Estimated by a model fitted to DFT

Compound & Symmetry & System & Functional & Remark & Result \\
\hline
C & Fd-3m, No. 227 & (As$_{C}$ + Li$_{i}$) complex & ML-predicted HSE06 & - & binding energy (positive if they attract) (As_C(+1) + Li_i(0) → As_C–Li_i(+1)) 1.02 eV \\
MgO & Fm-3m, No. 225 & (Hf$_{Mg}$ + Li$_{Mg}$) complex & ML-HSE06 & - & binding energy (positive if they attract) (between neutral defects) 6.02 eV \\
alpha-Ge & - & (S$_{Ge}$ + K$_{i}$) complex & estimated HSE06 & shallow levels aren't counted & transition level below conduction band (+1/0) 0.01 eV \\
molybdenite (MoS$_2$) & P6$_3$/mmc, No. 194 & (Zn$_{Mo}$ + H$_{i}$) complex & ML-HSE06 & - & binding energy (positive if they attract) (Zn_Mo(-2) + H_i(0) → Zn_Mo–H_i(-2)) 1.36 eV \\
rhombohedral LaAlO$_3$ & - & (Sr$_{La}$ + Na$_{i}$) complex & surrogate HSE06 & shallow levels aren't counted & transition level below conduction band (+1/0) 5.23 eV \\
SiO$_2$ & P3$_2$21, No. 154 & Cu interstitial migration, α-quartz, q = 0 & ML-predicted HSE06 & - & migration barrier 0.13 eV \\
CuAu-I ordered InGaAs2 & P-4m2 & Ga on As's site next to Mn on In's site, an ordered alloy & estimated HSE06 & - & binding energy (positive if they attract) (between neutral defects) 1 eV \\
4H-SiC & P63mc & Be on Si's site next to interstitial N & estimated HSE06 & shallow levels aren't counted & transition level above valence band (0/-1) 1.41 eV \\